Estimates, from a fitted model

# ML-estimated band gap energy [eV]; ML-estimated volume per atom [Å³]; ML-estimated thermal conductivity [W/m·K]; ML-estimated formation enthalpy [eV per atom]; ML-estimated characteristic Debye temperature [K]
Ga4SnO7, 4.02 14.04 3.78 -2.1 367
VAg₀.₉₈Na₀.₀₂I₂O₈, 2.21 14.34 0.92 -0.8 260
Cr₀.₅In₃.₅Cu₂Te₇ (chromium indium copper telluride), 0.79 30.7 1.78 -0.33 174
ErFe₃Rh₄O₁₂ (erbium iron rhodium oxide), 1.23 10.44 5.2 -1.6 465
Rb2Zn2.85Cd0.15Sn2S8, 2.78 26.4 1.04 -1.0 217
Cd₀.₀₂In₀.₉₈Te₀.₀₇As₀.₉₃, 0.56 28.3 6.7 -0.28 234
Zn₀.₈₈Hg₀.₁₂Se (zinc mercury selenide), 1.86 23.3 2.33 -0.77 246
Ga₀.₀₄Fe₁.₉₆O₃ (gallium iron oxide), 2.21 10.13 9.7 -1.7 580
Te7Zn2S2O7, 2.28 20.5 1.26 -0.9 206
Sr₂NiMoW₃O₁₂, 1.11 12.28 2.46 -2.4 380
Sr₀.₉₅Ba₀.₀₅Se (strontium barium selenide), 3.85 30.6 5.1 -2.3 256
Ba₅Sn₂P₆ (barium tin phosphide), 0.89 30.7 1.18 -1.0 241
Tl₂InAlTe₄ (thallium indium aluminum telluride) (I4/mcm), 1.04 31.6 0.433 -0.46 143
Al₀.₅₂Ga₀.₄₈As (aluminum gallium arsenide), 2.04 22.6 17.5 -0.51 360
K₂AgNbSe₄ (potassium silver niobium selenide), 2.15 30.4 0.79 -1.0 150
Ba₀.₀₅Sr₂Ca₀.₉₅WO₆, 3.58 13.93 2.34 -3.0 413
Sm₁₀S₁₄O, 2.61 22.2 1.38 -2.5 284
Cd0.3Ga0.8P0.7Te0.2, 1.59 22.8 3.58 -0.44 302
Sn0.97Ge0.03Se2, 1.18 25.9 4.43 -0.41 180
Fe₀.₃Os₀.₇P₄ (iron osmium phosphide), 0.36 15.03 11.1 -0.45 584
Zn₂V₁.₉₄P₀.₀₆O₇, 2.55 12.71 2.33 -2.2 393
Ge₂Sb₂S₄Se, 1.51 24.2 0.85 -0.33 226
CsSn₀.₃Ge₀.₇Br₃, 2.23 36.6 0.406 -1.3 140
K₂Mg(TeS₃)₂, 2.16 26.9 0.95 -0.76 213
Rb2SnBr5.36I0.64, 2.22 35.6 0.465 -1.4 123
CH5N2Sn0.97Pd0.03Cl3, 3.01 15.31 1.18 -0.48 202
Ba₂YCoTe₅ (barium yttrium cobalt telluride) (Cmc2₁), 0.52 32.3 0.64 -1.3 180
Rb₂MgCl₄ (rubidium magnesium chloride) (I4/mmm), 7.45 28.6 1.15 -2.3 225
Ba3As2(SeO4)4, 4.61 16.00 1.52 -1.8 285
Rh₂Au₅F₂₁ (rhodium gold fluoride), 2.11 13.90 1.70 -1.2 194
Fe₁.₄₅Sb₀.₅₅Te₃, 0.21 24.7 1.16 -0.18 197
S0.75Mo0.25O3, 3.38 13.74 2.80 -1.4 280